Estimates for ideal, clean interfaces

Formula; Functional; Remark; Work of interfacial separation [J/m2]
CuInS₂(110) covered by Fe₃Al(100); surrogate r2SCAN+rVV10; this method failed a lab check: work of separation; 2.33
I41md NbP(101) on Pmmn Ag3Sn(001); surrogate r2SCAN+rVV10; -; 2.05
La₂O₂Te(102) covered by Pt(100); surrogate r2SCAN+rVV10; this method failed a lab check: work of separation; 1.64
Rb₂PtS₂(011) covered by Sc₂C(10-10); surrogate r2SCAN+rVV10; this method failed a lab check: work of separation; 1.01
Ba₃MgNb₂O₉(10-12) covered by Cu₂ZnGeSe₄(101); surrogate r2SCAN+rVV10; -; 0.97
Mg₂SiO₄(100) covered by SrSi₆N₈(110); surrogate r2SCAN+rVV10; -; 2.02
PtSn(10-10) covered by TiC(100); surrogate r2SCAN+rVV10; -; 1.36
Pbam Ru5Si3(110) on P21/m ZrTe3(10-1); surrogate r2SCAN+rVV10; -; 2.39
CaZnF₄(001) covered by LuMg(100); surrogate r2SCAN+rVV10; this method failed a lab check: work of separation; 2.58
As₂SO₆(001) covered by Al₄C₃(0001); surrogate r2SCAN+rVV10; -; 0.53
Cmcm ZrSi2(021) on F-43m CuI(110); surrogate r2SCAN+rVV10; this method failed a lab check: work of separation; 0.8
P63/mmc Ho(10-10) on Fdd2 Y3Ge5(001); surrogate r2SCAN+rVV10; -; 2.61
SiGe(110) covered by BaNbO₃(110); surrogate r2SCAN+rVV10; this method failed a lab check: work of separation; 1.8
ZnGa₂O₄(100) covered by Ti₈C₅(01-12); surrogate r2SCAN+rVV10; this method failed a lab check: work of separation; 3.63
LaP(100) covered by Na₂Se(111); surrogate r2SCAN+rVV10; -; 0.54
P63/mmc Tb(0001) on C2/m AlNbO4(110); surrogate r2SCAN+rVV10; this method failed a lab check: work of separation; 2.48